# A fitted model's guesses (not simulated directly)

BaCaZn2F8 [I-4], at 300 K | ML-DFT (r2SCAN) | κ_ph 1.22 W/(m K)
La6MnSn2O14 [P3], at 300 K | ML-DFT (r2SCAN) | κ_ph 2.28 W/(m K)